formula; symmetry; case; functional; remark; result
BTaO4; I-4; (100) surface; ML-r2SCAN+rVV10; -; ionization energy 8.96 eV
HgGa4LiAs3P2; R-3m, no. 166; -; ML-r2SCAN+rVV10; -; bulk modulus 66 GPa
Ca2Pd3AgAl4; P-4m2; (101) surface; ML-r2SCAN meta-GGA; -; surface energy 1.12 J/m²
RaTeO3(014) surface; P21/m, no. 11; -; ML-r2SCAN meta-GGA; -; ionization energy 5.44 eV
IrRhP(001) surface; P42/mmc, no. 131; -; ML-r2SCAN meta-GGA; -; work function 5.05 eV
Zn2Ga9CuPt8; P4/mmm; -; ML-r2SCAN meta-GGA; -; shear modulus 34.5 GPa
SnNa2F6(110) surface; P42/mnm, no. 136; from the bulk band edges; ML-r2SCAN meta-GGA; -; ionization energy 10.17 eV
Tl5Co5Te3N8; C2/m; -; ML-r2SCAN+rVV10; -; predicted band gap 0.00 eV
CdF2 (111)/NiAl (110) interface; -; -; ML-r2SCAN+rVV10; this method failed a lab check; work of separation 0.93 J/m²
Ti4N2SbS; P-6m2, no. 187; -; ML-r2SCAN meta-GGA; -; predicted band gap 0.00 eV
glassy C0.84H0.16 (2.206 g/cc); -; -; ML-r2SCAN+rVV10; a learned potential made the glass; Young's modulus 253 GPa
PdBa(101) surface; Cmcm, no. 63; -; ML-r2SCAN meta-GGA; -; work function 2.46 eV
junction between Hg0.5Zn0.1875Mg0.3125Se and Cd0.1875Mg0.8125Se0.8125Te0.1875 on Al0.8125Ga0.1875Sb(001); -; -; ML-HSE06+SOC; this method failed a lab check; hole barrier from the first layer into the second 0.34 eV
HfRh3 on ZnO(0001); -; -; ML-r2SCAN meta-GGA; -; interface energy -0.78 J/m²
glassy Cu52N48; -; -; ML-r2SCAN meta-GGA; "a learned potential made the glass; the modulus is about 15% above a fully relaxed glass's"; Young's modulus 63 GPa
ZnSe (110) (F-43m)/MgSiN2 (010) (Pna21) junction; -; -; ML-r2SCAN+rVV10 with HSE06 band edges; -; valence offset (film less substrate) 1.16 eV